crystal, method, remark, refractive index at 633 nm
Zn26.1Hf16O58 glass, ML-r2SCAN with HSE06's shift, a learned potential made the glass; this method failed a lab check, 2.027
Al28.3Si5.8B4.7O61.2 glass, ML-r2SCAN with HSE06's shift, a learned potential made the glass; this method failed a lab check, 1.624
amorphous Hf86Ta7Ba7 oxide, ML-r2SCAN with HSE06's shift, a learned potential made the glass; this method failed a lab check, 2.063
B17.8Ca9.8P10.2O62.1 glass, ML-r2SCAN with HSE06's shift, a learned potential made the glass; this method failed a lab check, 1.581
In19Y11.7W5.8O63.5 glass, ML-r2SCAN with HSE06's shift, a learned potential made the glass; this method failed a lab check, 2.061
amorphous Ga73Si27 oxide, ML-r2SCAN with HSE06's shift, a learned potential made the glass; this method failed a lab check, 1.744
Si23.6Zr4.3P3La2.3O66.8 glass, ML-r2SCAN with HSE06's shift, a learned potential made the glass; this method failed a lab check, 1.580
Sn17In11.9Zn5.2Ge3O63 glass, ML-r2SCAN with HSE06's shift, a learned potential made the glass; this method failed a lab check, 2.072
amorphous Ta73Ba14Ge13 oxide, ML-r2SCAN with HSE06's shift, a learned potential made the glass; this method failed a lab check, 1.999
B16.3Ge10.8Nb7.7O65.2 glass, ML-r2SCAN with HSE06's shift, a learned potential made the glass; this method failed a lab check, 1.695
Pb19.3In14.5Ga10.1O56.1 glass, ML-r2SCAN with HSE06's shift, a learned potential made the glass; this method failed a lab check, 2.229
amorphous Si38Ba35B27 oxynitride with 55% N, ML-r2SCAN with HSE06's shift, a learned potential made the glass; this method failed a lab check, 1.849